# Estimates from a network trained on simulations

ML-r²SCAN+rVV10 run on a-Zn0.58Ga0.35Ge0.07Ox (remark: a learned potential made the glass) finished: mass density (ρ) = 5.28 g/cm³
ML-r²SCAN with HSE06's shift run on amorphous Si44Ti43Na13 oxide (remark: a learned potential made the glass; this method failed a lab check) finished: predicted optical gap E_opt from Tauc extrapolation = 4.49 eV
ML-DFT (r2SCAN) run on Hf3Au4Zn7 in C2/m finished: heat of formation = -0.32 eV atom⁻¹
ML-HSE06 on a learned potential's paths run on PbY2Si2S8 in Cc, Y migration by the interstitial mechanism, charge: 2, path: the easiest finished: migration energy ΔEm = 1.30 eV